Surrogate-model predictions

Task: estimate the ML-r²SCAN+rVV10 result for lanthanum monotelluride (100) grown on Ni₅Ge₃ (110).
Answer: work of separation 1.94 J/m²

Task: estimate the ML-r²SCAN+rVV10 result for dihafnium sulfide (101̄0) grown on iridium (100).
Answer: work of separation 4.55 J/m²

Q: What does ML-r²SCAN+rVV10 give for Cmcm YGe(010) on Pnma SrHfO3(010) (remark: this method failed a lab check: work of separation)?
A: The work of separation is 2.41 J/m².

Task: estimate the ML-r²SCAN+rVV10 result for V₆Si₅ (010) grown on hexagonal lanthanum (0001).
Answer: work of separation 2.87 J/m²

Q: What does ML-r²SCAN+rVV10 give for antimony selenide (100) grown on cubic zinc sulfide (100)?
A: The work of separation is 0.41 J/m².

Task: estimate the ML-r²SCAN+rVV10 result for rubidium hydride (110) grown on Th₂N₂Te (103).
Answer: work of separation 0.64 J/m²

Task: estimate the ML-r²SCAN+rVV10 result for lithium (110) grown on osmium monosilicide (110) (remark: this method failed a lab check: work of separation).
Answer: work of separation 2.66 J/m²

Q: What does ML-r²SCAN+rVV10 give for P63/mmc Na3As(0001) on R-3m Ca2PI(0001)?
A: The work of separation is 0.22 J/m².